# Output of a DFT surrogate for real and hypothetical materials

Ti₂BaO₅ (Pnma)
functional: ML-r2SCANh
static dielectric constant: 18

I4/mmm La₂BiO₂(101)/I4/mmm Ca₄Bi₂O(001) stack
functional: ML-r2SCAN+rVV10 with HSE06 band edges
remark: this method failed a lab check
electron barrier: 0.8 eV

SrSb₂Al₉ (P6/mmm)
functional: ML-r²SCAN
resistivity at 300 K: 17 μΩ cm

ZrO₂ covered by Pb₃Ga
functional: ML-r²SCAN
remark: a learned potential made the glass
unrelaxed work of separation: 0.3 J/m²

Co₄YP₂ (103) surface (P4₂/mnm)
functional: ML-r²SCAN
adsorption energy of F by r2SCAN: -2.0 eV

Zn2GaPN4 (Pc), Zn on N's site
functional: ML-HSE
remark: further charges may be stable
transition level above valence band (0/-1): 3.1 eV

Sc₂TmO₃BrCl₂ (P-3m1), temperature: 300
functional: ML-r2SCAN+D4
mean lattice thermal conductivity with one isotope of each element at 300 K by the Boltzmann equation in r2SCAN: 10 W/(m K)

SrGa2Ge2O8 (P21/c), Bi on Ge's site
functional: ML-HSE
remark: further charges may be stable
transition level above valence band (0/-1): 3.4 eV